Task: estimate the ML-r2SCAN with HSE06 band edges result for ScB12 on Ge(001) (remark: this method failed a lab check).
Answer: Schottky barrier Φ$_{n}$ 0.5 eV

Q: What does ML-r²SCAN give for the Ca–C antisite pair in calcium carbonate (Pnma, orthorhombic) (charge: 0)?
A: The defect formation energy E$_{form}$ of a closely spaced antisite pair is 5.2 eV.

Task: estimate the ML-r²SCAN result for TlPuS$_{2}$ (R$\bar{3}$m, rhombohedral).
Answer: directionally averaged lattice thermal conductivity κ$_{l}$ at 300 K for a monoisotopic composition (Peierls–Boltzmann equation, r2SCAN) 1.7 W/mK

Q: What does an ML model of a dielectric-dependent hybrid + SOC give for the SrSn$_{0.25}$Zr$_{0.75}$O$_{3}$/SrTi$_{0.75}$Hf$_{0.25}$O$_{3}$ interface, (001) orientation, at the in-plane lattice constant of KNbO$_{3}$ (remark: this method failed a lab check)?
A: The band offset VBM(first layer) − VBM(second layer) is -0.7 eV.